## AgO6SbW in P-31c
ML-r2SCAN meta-GGA results
electron effective mass: 0.75 m_e

## NaZnMoO4(OH) in Pnma
ML-G0W0 with spin-orbit coupling results
estimated band gap: 5.68 eV

## K2H7P3O9 in P-1, (001) surface
ML-r2SCAN meta-GGA results
surface energy: 0.16 J/m2

## As2Cs2La2O9 in P-1
ML-r2SCAN meta-GGA results
static dielectric constant: 10.7

## F-43m AlAs(110) with a F-43m ZnTe(110) overlayer
ML-r²SCAN+rVV10 results
remark: this method failed a lab check
work of separation: 0.90 J/m²

## a-ZrO2/Sn3Ta interface
ML-r2SCAN meta-GGA results
remark: a learned potential made the glass; this method failed a lab check
effective work function: 4.28 eV

## AlGaN2(10-10) with a Zr2Ga overlayer
ML-r2SCAN meta-GGA results
interface energy: -0.38 J/m²

## CaTi2O5 in Cmcm, neutral O vacancy, O-rich
ML-r2SCAN meta-GGA results
formation energy: 5.30 eV

## CrCu4Sn in F-43m, (110)-oriented surface
ML-RPBE results
adsorption energy of H by RPBE: -0.35 eV

## Be4O7W in P-62m
ML-r2SCAN meta-GGA results
shear modulus: 117 GPa

## LiAg2AlF6 in C2/m
ML-HSE06 hybrid DFT results
estimated band gap: 4.24 eV

## Ge/InxAl1−xP (x = 0.9375) heterostructure on GaAs(001)
ML-HSE06+SOC results
remark: this method failed a lab check
electron barrier from the first layer into the second: -0.01 eV